Crystal; Symmetry; System; Method; Remark; Result
SrCaMgP2; Cmc21; Y on Mg's site, in the growth that favours it most; ML-r2SCAN with HSE06 band edges; further charges may be stable; energy of defect formation with the Fermi level at the gap centre 0.53 eV
Ge3SiO8; P3_221; B_Ge defect, in the growth that favours it most; ML-r2SCAN with HSE06 band edges; further charges may be stable; energy of defect formation with the Fermi level at the gap centre 1.23 eV
CdZn4Te4Se; Imm2; In_Se defect, in the growth that favours it most; ML-r2SCAN+rVV10 with HSE06 band edges; further charges may be stable; energy of defect formation with the Fermi level at the gap centre 1.78 eV
Na2NpO4; Pbca; interstitial Na, in the growth that favours it most; ML-r2SCAN with HSE06 band edges; further charges may be stable; energy of defect formation with the Fermi level at the gap centre 0.08 eV
magnesium zinc mercury oxide Mg9Zn3Hg4O16; P2_1/c; Vac_O defect, in the growth that favours it most; ML-r2SCAN+rVV10 with HSE06 band edges; further charges may be stable; energy of defect formation with the Fermi level at the gap centre 1.96 eV
Tl4O(CO3); P2_1; Vac_Tl defect, in the growth that favours it most; ML-r2SCAN with HSE06 band edges; further charges may be stable; energy of defect formation with the Fermi level at the gap centre 0.69 eV
AgIn3P2S2; P-4m2; F_S defect, in the growth that favours it most; ML-r2SCAN+rVV10 with HSE06 band edges; further charges may be stable; energy of defect formation with the Fermi level at the gap centre 1.04 eV
Cu2SiSe3; Cc; Ag_i defect; an ML model of the study of a defect (r2SCAN, against HSE06's band edges); further charges may be stable; formation energy of the defect with the Fermi level at mid-gap, under growth conditions that favour it 1.72 eV